Q: What does ML-r²SCAN+rVV10 give for Ta-terminated Ta2N(0001) (ε-Fe2N type) with an AgMg(110) overlayer (remark: this method failed a lab check)?
A: The separation work is 3.26 J m-2.

Q: What does ML-r²SCAN give for Sc2Si2O7 (P41212)?
A: The enthalpy of formation is -3.41 eV/atom.

Task: estimate the ML-r²SCAN result for CaAg3Rh8 (R3m).
Answer: intraband plasma frequency 4.73 eV

Q: What does ML-r²SCAN give for V2AlC/Si(001)?
A: The interface energy per unit area is 0.80 J m-2.

Q: What does ML-r²SCAN+rVV10 with HSE06 band edges give for SrHg(100)/SrAl4O7(001) (remark: this method failed a lab check)?
A: The n-type Schottky barrier is 1.00 eV.

Task: estimate the ML-HSE06 + spin-orbit coupling result for the junction between In0.25Ga0.75As0.3125Sb0.6875 and In0.1875Al0.8125As0.5625Sb0.4375, strained to GaSb (001) (remark: this method failed a lab check).
Answer: conduction band offset of In0.1875Al0.8125As0.5625Sb0.4375 with respect to In0.25Ga0.75As0.3125Sb0.6875 0.62 eV

Q: What does ML-r²SCAN give for Bi15Zr (P-6m2)?
A: The intraband plasma frequency is 3.01 eV.

Task: estimate the ML-r²SCAN+rVV10 with HSE06 band edges result for CaMoO4(001) (scheelite type) with a Ta(110) overlayer.
Answer: n-type Schottky barrier 0.58 eV

Q: What does ML-r²SCAN give for K2TiO3 (C2/c)?
A: The lattice contribution to the thermal conductivity at 300 K (directional average, single isotope per element, r2SCAN + BTE) is 2.02 W m⁻¹ K⁻¹.

Task: estimate the ML-DD-RSH-CAM result for a zinc dopant on a germanium site in Ge(SO3)2 (P21/c) (remark: further charges may be stable).
Answer: (0/-) CTL above the VBM 2.96 eV

Task: estimate the ML-r²SCAN+rVV10 result for an InGaN2(010) [wurtzite (10-10)]/WTe2(001) junction (remark: this method failed a lab check).
Answer: ideal work of separation (W_sep) 0.54 J m-2

Task: estimate the ML-r²SCAN result for the (100) surface of Ta5Ir4P4 (I4/m).
Answer: E_vac − EF 4.52 eV

Q: What does ML-r²SCAN give for Ac2Se (P63/mmc)?
A: The intraband plasma frequency is 2.54 eV.

Q: What does ML-r²SCAN+U+rVV10 give for Cr3SeCl8 (C2/m) (remark: without LO-TO splitting)?
A: The top zone-centre optical mode is 355 cm-1.

Task: estimate the ML-r²SCAN+rVV10 result for the MgBe4Se4Te (121) surface (P-1).
Answer: specific surface energy 0.51 J m-2

Q: What does ML-r²SCAN+rVV10 give for HfO2(110) (polar orthorhombic hafnia structure) with a Pt3Sn(111) overlayer (remark: this method failed a lab check)?
A: The separation work is 1.55 J m-2.